Learned estimates of DFT results for materials that may not exist (not simulated directly)

Calculations on Mg (0001) (P6_3/mmc) on top of Y2SiO5 (11-1) (C2/c) with ML-r2SCAN+rVV10 yield a potential step due to the interface dipole of 1.66 eV.
Calculations on Pt3Sn (111)/HfO2 (111) (baddeleyite type) with ML-r2SCAN+rVV10 yield an interfacial separation of 1.98 angstrom.
With ML-r2SCAN meta-GGA, we obtain for W2Ti5N5 (space group I4/mmm) an interband ε2 at 0.5 eV of 79.
Calculations on MgAg4Sn (space group Cmmm) with ML-r2SCAN meta-GGA yield an interband ε2 at 1 eV of 23.2.